Machine-learning estimates, not calculations

Formula, Theory, Remark, Work of separation W_sep [J m⁻²]
Cs2HgO2 (001) on top of Cs2S (001), ML-estimated r2SCAN+rVV10, -, 0.3
K (110)–Si2N2O (110) (sinoite structure) interface, ML-estimated r2SCAN+rVV10, this method failed its lab check, 1.2